Calculated results with some random noise added

With approximate HSE, we obtain for a defect pair of a substitutional O impurity at the F site and a substitutional O impurity at the F site in fluorite CaF2 a binding energy (positive if they attract) (O_F(-1) + O_F(-1) → O_F–O_F(-2)) of -0.78 eV. Calculations on a defect pair of a substitutional Mg impurity at the Si site and a substitutional O impurity at the N site in β-Si3N4 with approximate HSE (remark: the host may rearrange around O_N(0)) yield a binding energy (positive if they attract) (between neutral defects) of 5.91 eV. Calculations on a defect pair of a substitutional Cu impurity at the Ga site and a substitutional S impurity at the As site in GaAs with approximate HSE yield a binding energy (positive if they attract) (Cu_Ga(-2) + S_As(+1) → Cu_Ga–S_As(-1)) of 0.41 eV. Calculations on a vacancy of As next to interstitial H in zinc-blende AlAs (F-43m) with approximate HSE yield a binding energy (positive if they attract) (v_As(-1) + H_i(-1) → v_As–H_i(-2)) of 0.45 eV. Calculations on a defect pair of a substitutional Mg impurity at the Hf site and a substitutional Y impurity at the Hf site in HfZrO4 (Pc) (an ordered alloy) with approximate HSE (remark: Mg_Hf–Y_Hf can rearrange into a lower defect; the host may rearrange around Mg_Hf(0)) yield a binding energy (positive if they attract) (between neutral defects) of 0.95 eV. With approximate HSE, we obtain for a defect pair of a substitutional Be atom and an interstitial H atom in diamond (C) a binding energy (positive if they attract) (Be_C(-1) + H_i(0) → Be_C–H_i(-1)) of 4.33 eV. Calculations on a defect pair of a substitutional Ge impurity at the Si site and a Si vacancy in quartz (SiO2) (P3_221) with approximate HSE (remark: Ge_Si–v_Si(-1) may not be converged; Ge_Si–v_Si can rearrange into a lower defect) yield a binding energy (positive if they attract) (Fermi level at mid-gap) of 0.96 eV. Calculations on a defect pair of a substitutional Ga atom and a vacancy in Ge with approximate HSE yield a binding energy (positive if they attract) (Fermi level at the conduction band's bottom) of -0.38 eV. Calculations on a defect pair of a substitutional C impurity at the Al site and a substitutional Ca impurity at the Al site in sapphire (Al2O3) with approximate HSE yield a binding energy (positive if they attract) (between neutral defects) of 4.84 eV. Calculations on a defect pair of a substitutional Ga impurity at the Zn site and a substitutional Na impurity at the Zn site in ZnO with approximate HSE (remark: a level of Na_Zn may be missing) yield a binding energy (positive if they attract) (Fermi level at the valence band's top) of 0.43 eV. Calculations on a defect pair of a substitutional N impurity at the O site and a substitutional Si impurity at the La site in hexagonal La2O3 with approximate HSE yield a binding energy (positive if they attract) (N_O(-1) + Si_La(-1) → N_O–Si_La(-2)) of 0.4 eV. With approximate HSE, we obtain for a defect pair of a substitutional N impurity at the O site and a substitutional Zr impurity at the In site in bixbyite In2O3 (Ia-3) a binding energy (positive if they attract) (between neutral defects) of 0.88 eV. With approximate HSE, we obtain for Si on Hf's site next to a vacancy of O in HfO2 (Pca21) a binding energy (positive if they attract) (Si_Hf(-2) + v_O(-1) → Si_Hf–v_O(-3)) of 0.44 eV. Calculations on a defect pair of a substitutional P impurity at the Ge site and a substitutional P impurity at the Ge site in quartz-type GeO2 with approximate HSE yield a binding energy (positive if they attract) (P_Ge(+1) + P_Ge(+1) → P_Ge–P_Ge(+2)) of -0.77 eV. With approximate HSE, we obtain for a defect pair of a substitutional In impurity at the Ga site and a substitutional N impurity at the O site in beta-Ga2O3 a binding energy (positive if they attract) (In_Ga(0) + N_O(0) → In_Ga–N_O(0)) of -0.37 eV. Calculations on a defect pair of a N vacancy and a Si vacancy in sinoite (Si2N2O) with approximate HSE (remark: v_N–v_Si(-2) can rearrange into a lower defect; v_N–v_Si can rearrange into a lower defect; v_N(0) can rearrange into a lower defect; v_N can rearrange into a lower defect; the host may rearrange around v_Si(-2); v_Si can rearrange into a lower defect) yield a binding energy (positive if they attract) (Fermi level at mid-gap) of 5.2 eV.